ML-r2SCAN predicts that the (110) surface plane of Cd₂Si₂SbP₃ (space group #5) has an ionization potential of 5.2 eV.